Estimated by a model fitted to DFT

{"compound": "polar orthorhombic HfO2", "system": "complex of a tungsten atom occupying a hafnium site and an extra, interstitial hydrogen atom", "method": "ML-predicted HSE06", "pair binding energy at total charge -4 [eV]": 0.14}